Estimated by a model fitted to DFT

Calculations on Cmc21 WP2(010) on P63/mmc Ti3Al(10-10) with surrogate r2SCAN+rVV10 yield a work of separation of 3.6 J/m².
With surrogate r2SCAN+rVV10, we obtain for P4/nmm SrHCl(001) on I-42d CdSnAs2(100) a work of separation of 0.2 J/m².